Machine-learning estimates, not calculations

We ran ML-predicted r2SCAN+rVV10 on β-Mo2N (001) covered by hexagonal TaB2 (10-12) and found that its ideal work of separation (W_sep) is 4.5 J/m^2.